{"formula": "CaSi on diamond(111)", "xc": "ML-DFT (r2SCAN)", "interface energy [J/m²]": 3.2}
{"formula": "ErPt2 on β-Ga2O3(001)", "xc": "ML-DFT (r2SCAN)", "interface energy [J/m²]": -1.0}
{"formula": "PdGa5/indium phosphide (110) Schottky contact", "xc": "ML-DFT (r2SCAN)", "interface energy [J/m²]": 0.4}
{"formula": "niobium-germanium/AlGaN2 (0001) Schottky contact", "xc": "ML-DFT (r2SCAN)", "interface energy [J/m²]": 0.7}
{"formula": "VNi2Ga/6H-SiC (0001) Schottky contact", "xc": "ML-DFT (r2SCAN)", "interface energy [J/m²]": 1.6}
{"formula": "Sr5Ge3/cadmium sulfide (000-1) Schottky contact", "xc": "ML-DFT (r2SCAN)", "interface energy [J/m²]": -1.9}
{"formula": "ZrCr2 on SiGe(001)", "xc": "ML-DFT (r2SCAN)", "interface energy [J/m²]": -0.2}
{"formula": "dysprosium/β-Ga2O3 (-201) Schottky contact", "xc": "ML-DFT (r2SCAN)", "interface energy [J/m²]": -7.0}
{"formula": "hafnium nitride/silicon (100) Schottky contact, with segregated In", "xc": "ML-DFT (r2SCAN)", "interface energy [J/m²]": 1.3}
{"formula": "rhodium/zinc telluride (110) Schottky contact", "xc": "ML-DFT (r2SCAN)", "interface energy [J/m²]": 0.9}
{"formula": "diruthenium phosphide/germanium (110) Schottky contact", "xc": "ML-DFT (r2SCAN)", "interface energy [J/m²]": 0.7}
{"formula": "Nb3Ir/aluminum nitride (0001) Schottky contact", "xc": "ML-DFT (r2SCAN)", "interface energy [J/m²]": 2.5}
{"formula": "tungsten disilicide/CdZnTe2 (001) Schottky contact", "xc": "ML-DFT (r2SCAN)", "interface energy [J/m²]": 2.1}
{"formula": "zirconium monohydride/silicon (111) Schottky contact", "xc": "ML-DFT (r2SCAN)", "interface energy [J/m²]": -0.3}
{"formula": "platinum monogermanide/O-terminated diamond (100) Schottky contact", "xc": "ML-DFT (r2SCAN)", "interface energy [J/m²]": -0.9}
{"formula": "Ti2AlC/cadmium sulfide (0001) Schottky contact", "xc": "ML-DFT (r2SCAN)", "interface energy [J/m²]": -1.7}
{"formula": "ZrNi/silicon (110) Schottky contact", "xc": "ML-DFT (r2SCAN)", "interface energy [J/m²]": -0.3}
{"formula": "scandium dodecaboride/AlGaN2 (10-10) Schottky contact", "xc": "ML-DFT (r2SCAN)", "interface energy [J/m²]": 1.8}
{"formula": "Nb3Pt/aluminum antimonide (001) Schottky contact", "xc": "ML-DFT (r2SCAN)", "interface energy [J/m²]": 0.8}
{"formula": "ZrIr2/aluminum phosphide (001) Schottky contact", "xc": "ML-DFT (r2SCAN)", "interface energy [J/m²]": 0.7}
{"formula": "VPd3/AlGaN2 (10-10) Schottky contact", "xc": "ML-DFT (r2SCAN)", "interface energy [J/m²]": 1.5}
{"formula": "PtGa2 on InAs(001)", "xc": "ML-DFT (r2SCAN)", "interface energy [J/m²]": 0.8}
{"formula": "MgY/F-terminated diamond (100) Schottky contact", "xc": "ML-DFT (r2SCAN)", "interface energy [J/m²]": -3.2}
{"formula": "iridium monosilicide/O-terminated diamond (100) Schottky contact", "xc": "ML-DFT (r2SCAN)", "interface energy [J/m²]": -1.0}
{"formula": "RuO2 on ZnSe(001)", "xc": "ML-DFT (r2SCAN)", "interface energy [J/m²]": 0.0}
{"formula": "niobium-tin/cadmium selenide (000-1) Schottky contact", "xc": "ML-DFT (r2SCAN)", "interface energy [J/m²]": 0.3}
{"formula": "Ti2AlC on β-Ga2O3(001)", "xc": "ML-DFT (r2SCAN)", "interface energy [J/m²]": -3.0}
{"formula": "YPt3/Cd2SeTe (001) Schottky contact", "xc": "ML-DFT (r2SCAN)", "interface energy [J/m²]": 0.3}
{"formula": "chromium monoboride/β-Ga2O3 (001) Schottky contact", "xc": "ML-DFT (r2SCAN)", "interface energy [J/m²]": 2.7}
{"formula": "Zr2Ga/zinc oxide (0001) Schottky contact", "xc": "ML-DFT (r2SCAN)", "interface energy [J/m²]": -5.3}
{"formula": "dimolybdenum carbide/SiGe (100) Schottky contact", "xc": "ML-DFT (r2SCAN)", "interface energy [J/m²]": 1.5}
{"formula": "YAu/Cd2SeTe (001) Schottky contact", "xc": "ML-DFT (r2SCAN)", "interface energy [J/m²]": -0.9}